Machine-learning estimates, not calculations

Ce (111) bonded to orthorhombic perovskite-structured LaGaO3 (100) by ML-r2SCAN+rVV10 (remark: this method failed a lab check: a work of adhesion's change between two substrates) -> W_sep 2.45 J m⁻²
tetragonal WB (001) on orthorhombic AuSn4 (110) by ML-r2SCAN+rVV10 -> W_sep 1.89 J m⁻²
cubic BaMoO3 (100) on orthorhombic In4Se3 (010) by ML-r2SCAN+rVV10 (remark: this method failed a lab check: work of separation) -> W_sep 0.66 J m⁻²
Fm-3m Ag(100) on Cmce Ta3I7(001) by ML-r2SCAN+rVV10 (remark: this method failed a lab check: work of separation) -> W_sep 0.47 J m⁻²
hcp Os (10-11) on tetragonal ScPO4 (110) by ML-r2SCAN+rVV10 (remark: this method failed a lab check: work of separation) -> W_sep 1.06 J m⁻²
γ′-Cu3Al (021) on tetragonal AcOBr (001) by ML-r2SCAN+rVV10 (remark: this method failed a lab check: work of separation) -> W_sep 0.31 J m⁻²
bcc W (110) on monoclinic SrBi2O4 (100) by ML-r2SCAN+rVV10 (remark: this method failed a lab check: work of separation) -> W_sep 1.21 J m⁻²
cubic GaP (110) on tetragonal ZnSnP2 (100) by ML-r2SCAN+rVV10 -> W_sep 0.85 J m⁻²
tetragonal MoO2 (101) on hexagonal Hf (10-11) by ML-r2SCAN+rVV10 -> W_sep 4.11 J m⁻²
tetragonal TaMoN (001) on C15 PrMg2 (100) by ML-r2SCAN+rVV10 -> W_sep 1.99 J m⁻²
cubic V3Si (110) on orthorhombic PdGe (101) by ML-r2SCAN+rVV10 -> W_sep 4.09 J m⁻²
L12 HfIr3 (100) on monoclinic Ni3Sn4 (001) by ML-r2SCAN+rVV10 -> W_sep 4.68 J m⁻²
Cu (001) bonded to Fe2P-structured Pd2Si (10−11) by ML-r2SCAN+rVV10 (remark: this method has passed no lab check, and failed one on pairs that react) -> W_sep 2.73 J m⁻²
cubic C (100) on HfO2 (010) [Pbca] by ML-r2SCAN+rVV10 -> W_sep 3.32 J m⁻²
Fm-3m ZrC(100) on Pm-3n V3Si(100) by ML-r2SCAN+rVV10 -> W_sep 3.41 J m⁻²
body-centered tetragonal In (101) on cubic YPd3 (111) by ML-r2SCAN+rVV10 -> W_sep 2.34 J m⁻²
monoclinic Ga2O3 (100) on tetragonal GeO2 (110) by ML-r2SCAN+rVV10 -> W_sep 0.66 J m⁻²
bcc Li (111) on hexagonal WSe2 (0001) by ML-r2SCAN+rVV10 (remark: this method failed a lab check: work of separation) -> W_sep 0.79 J m⁻²
Ti (0001) bonded to ruthenium diboride-structured RuB2 (210) by ML-r2SCAN+rVV10 (remark: this method has passed no lab check, and failed one on pairs that react) -> W_sep 5.15 J m⁻²
I4/mmm ZrAl3(101) on Pm-3m YZn(100) by ML-r2SCAN+rVV10 -> W_sep 2.8 J m⁻²
monoclinic HfTe3 (001) on perovskite KMgH3 (110) by ML-r2SCAN+rVV10 (remark: this method failed a lab check: work of separation) -> W_sep 0.33 J m⁻²
cubic LuMg (111) on cubic TiW (110) [bcc (110)] by ML-r2SCAN+rVV10 -> W_sep 2.62 J m⁻²
Im-3m Ir3Ge7(100) on I-4 Ni3P(100) by ML-r2SCAN+rVV10 -> W_sep 2.79 J m⁻²
monoclinic SrBi2O4 (100) on stannite Cu2CdGeTe4 (110) by ML-r2SCAN+rVV10 -> W_sep 0.43 J m⁻²